Estimated by a model fitted to DFT

According to ML-estimated HSE06 hybrid DFT, a complex of a beryllium interstitial defect and zirconium-site titanium in monoclinic zirconium(IV) oxide has a binding energy (positive if they attract) (Ti_Zr(-1) + Be_i(0) → Ti_Zr–Be_i(-1)) of 0.43 eV.

At the ML-predicted HSE06 hybrid DFT level, a complex of hafnium-site sodium and hafnium-site lutetium in baddeleyite-type hafnium(IV) oxide shows a binding energy (positive if they attract) (between neutral defects) of 0.88 eV.

At the estimated HSE06 hybrid DFT level, a complex of titanium-site niobium and titanium-site germanium in rutile titanium(IV) oxide shows a binding energy (positive if they attract) (Ge_Ti(0) + Nb_Ti(+1) → Ge_Ti–Nb_Ti(+1)) of -0.02 eV.

According to ML-estimated HSE06 hybrid DFT, a complex of gallium-site phosphorus and nitrogen-site carbon in alpha-gallium mononitride has a binding energy (positive if they attract) (between neutral defects) of 3.78 eV.

At the surrogate HSE06 hybrid DFT level, a complex of a nitrogen interstitial defect and silicon-site boron in 4H-carborundum shows a binding energy (positive if they attract) (B_Si(-1) + N_i(0) → B_Si–N_i(-1)) of 1.17 eV.

According to ML-estimated HSE06 hybrid DFT, a complex of a sulfur monovacancy and tungsten-site lithium in tungstenite (tungsten(IV) sulfide) in P6<sub>3</sub>/mmc has a binding energy (positive if they attract) (Fermi level at the conduction band's bottom) of 0.2 eV.

According to surrogate HSE06 hybrid DFT, a complex of lanthanum-site tantalum and lanthanum-site tin in A-type lanthanum sesquioxide has a binding energy (positive if they attract) (Sn_La(-3) + Ta_La(0) → Sn_La–Ta_La(-3)) of 0.72 eV.

According to ML-predicted HSE06 hybrid DFT, a complex of a nickel interstitial defect and a copper interstitial defect in 2H-moly disulfide in P6<sub>3</sub>/mmc has a binding energy (positive if they attract) (Cu_i(0) + Ni_i(0) → Cu_i–Ni_i(0)) of 0.3 eV.

According to ML-estimated HSE06 hybrid DFT, Ga on Zn's site next to Mg on Zn's site in wurtzite ZnO in P63mc has a binding energy (positive if they attract) (Ga_Zn(+1) + Mg_Zn(0) → Ga_Zn–Mg_Zn(+1)) of -0.02 eV.

At the surrogate HSE06 hybrid DFT level, a complex of a chromium interstitial defect and a carbon interstitial defect in h-boron nitride shows a binding energy (positive if they attract) (C_i(-1) + Cr_i(0) → C_i–Cr_i(-1)) of 4.08 eV.

At the surrogate HSE06 hybrid DFT level, a complex of a lithium interstitial defect and tin-site scandium in rutile tin(IV) oxide in P4<sub>2</sub>/mnm shows a binding energy (positive if they attract) (Sc_Sn(0) + Li_i(+1) → Sc_Sn–Li_i(+1)) of 0.32 eV.

According to surrogate HSE06 hybrid DFT, a complex of gallium-site strontium and a gallium-on-arsenic antisite defect in zinc blende gallium monoarsenide in F-43m has a binding energy (positive if they attract) (Fermi level at mid-gap) of 0.31 eV.

According to estimated HSE06 hybrid DFT, a complex of substitutional platinum and substitutional palladium in c-elemental silicon has a binding energy (positive if they attract) (Fermi level at the valence band's top) of 0.7 eV.

According to ML-estimated HSE06 hybrid DFT, a complex of silicon-site zirconium and nitrogen-site oxygen in β-trisilicon tetranitride has a binding energy (positive if they attract) (O_N(-1) + Zr_Si(0) → O_N–Zr_Si(-1)) of 1.16 eV.

At the ML-HSE06 hybrid DFT level, a complex of a zinc monovacancy and zinc-site antimony in cubic zinc telluride shows a binding energy (positive if they attract) (Sb_Zn(+1) + v_Zn(0) → Sb_Zn–v_Zn(+1)) of 0.33 eV.

According to estimated HSE06 hybrid DFT, a complex of yttrium-site niobium and oxygen-site nitrogen in bixbyite yttrium sesquioxide has a binding energy (positive if they attract) (between neutral defects) of 2.69 eV.

According to ML-predicted HSE06 hybrid DFT, a complex of tin-site sodium and oxygen-site chlorine in alpha-tin(II) oxide in P4/nmm has a binding energy (positive if they attract) (Cl_O(+1) + Na_Sn(-1) → Cl_O–Na_Sn(0)) of 0.45 eV.

According to ML-predicted HSE06 hybrid DFT, a complex of oxygen-site tellurium and titanium-site molybdenum in tetragonal strontium titanium trioxide in I4/mcm has a binding energy (positive if they attract) (Mo_Ti(+2) + Te_O(+4) → Mo_Ti–Te_O(+6)) of -0.34 eV.

At the ML-estimated HSE06 hybrid DFT level, a complex of oxygen-site nitrogen and oxygen-site carbon in monoclinic gallium sesquioxide shows a binding energy (positive if they attract) (C_O(+3) + N_O(0) → C_O–N_O(+3)) of 3.25 eV.

According to ML-HSE06 hybrid DFT, a complex of zirconium-site zinc and hafnium-site phosphorus in HfZrO<sub>4</sub> (hafnium zirconate) in Pc (ordered alloy structure) has a binding energy (positive if they attract) (P_Hf(-1) + Zn_Zr(-2) → P_Hf–Zn_Zr(-3)) of 0.24 eV.

According to ML-estimated HSE06 hybrid DFT, Br on O's site next to Y on Si's site in alpha-quartz SiO2 in P3221 has a binding energy (positive if they attract) (between neutral defects) of 6.01 eV.

At the ML-predicted HSE06 hybrid DFT level, a complex of copper-site antimony and copper-site potassium in cuprite (red copper oxide) shows a binding energy (positive if they attract) (K_Cu(0) + Sb_Cu(+1) → K_Cu–Sb_Cu(+1)) of 0.09 eV.

According to ML-predicted HSE06 hybrid DFT, a complex of an oxygen monovacancy and aluminum-site beryllium in corundum (aluminum(III) oxide) has a binding energy (positive if they attract) (Be_Al(-1) + v_O(+1) → Be_Al–v_O(0)) of 1.09 eV.

At the estimated HSE06 hybrid DFT level, La on Ga's site next to interstitial O in zinc-blende GaP in F-43m shows a binding energy (positive if they attract) (between neutral defects) of 0.28 eV.

At the ML-estimated HSE06 hybrid DFT level, a complex of a nickel interstitial defect and substitutional nitrogen in cubic diamond (carbon) shows a binding energy (positive if they attract) (N_C(+1) + Ni_i(0) → N_C–Ni_i(+1)) of 0.85 eV.

According to ML-estimated HSE06 hybrid DFT, a complex of indium-site zirconium and an oxygen-on-indium antisite defect in bixbyite diindium trioxide has a binding energy (positive if they attract) (O_In(0) + Zr_In(+1) → O_In–Zr_In(+1)) of 0.6 eV.

According to ML-estimated HSE06 hybrid DFT, Ti on Zn's site next to interstitial H in InGaZnO4 in P2/m (an ordered alloy) has a binding energy (positive if they attract) (between neutral defects) of -0.53 eV.

According to ML-HSE06 hybrid DFT, a complex of a chlorine interstitial defect and indium-site yttrium in ZB indium monophosphide has a binding energy (positive if they attract) (Y_In(0) + Cl_i(-1) → Y_In–Cl_i(-1)) of 0.33 eV.

At the ML-predicted HSE06 hybrid DFT level, a complex of a beryllium monovacancy and beryllium-site scandium in wurtzite beryllium monoxide in P6<sub>3</sub>mc shows a binding energy (positive if they attract) (Sc_Be(+1) + v_Be(+1) → Sc_Be–v_Be(+2)) of 0.09 eV.

At the surrogate HSE06 hybrid DFT level, Be on Si's site next to interstitial Si in zinc-blende SiGe in F-43m (an ordered alloy) shows a binding energy (positive if they attract) (Be_Si(-2) + Si_i(+2) + h⁺ → Be_Si–Si_i(+1)) of 2.07 eV.

At the surrogate HSE06 hybrid DFT level, Zr on La's site next to a vacancy of O in rhombohedral LaAlO3 in R-3c shows a binding energy (positive if they attract) (Zr_La(+1) + v_O(+2) → Zr_La–v_O(+3)) of 0.18 eV.

At the estimated HSE06 hybrid DFT level, a complex of a nickel interstitial defect and a lattice vacancy in diamond-cubic germanium shows a binding energy (positive if they attract) (v_Ge(-2) + Ni_i(0) → v_Ge–Ni_i(-2)) of 1.31 eV.